Estimates from a network trained on simulations (not simulated directly)

1. Lu2Ti2O7 (001) [C2/m], from the bulk band edges: ML-HSE06 E_vac − E_VBM 8.28 eV
2. MgTa7V2Cu3O23 [P-1], (010) surface, from the bulk band edges: ML-HSE06 E_vac − E_VBM 5.42 eV
3. Al8InGaN10 (20-1) [P2_1], from the bulk band edges: ML-r2SCAN E_vac − E_VBM 6.07 eV
4. Cu3PoS3Br (11-20) [R3m], from the bulk band edges: ML-r2SCAN E_vac − E_VBM 5.17 eV